calcium hydride (CaH₂) (Pnnm)
functional: ML-r²SCAN and r²SCAN+rVV10
highest polar longitudinal frequency: 1246 cm-1

K2MnP2S7 (P-1)
functional: ML-r²SCAN and r²SCAN+rVV10
highest polar longitudinal frequency: 637 cm-1

SnSi₂O₅ (P4/mnc)
functional: ML-r²SCAN and r²SCAN+rVV10
highest polar longitudinal frequency: 1192 cm-1

CHRbN₂ (P2₁2₁2₁)
functional: ML-r²SCAN+rVV10 and r²SCAN
highest polar longitudinal frequency: 3270 cm-1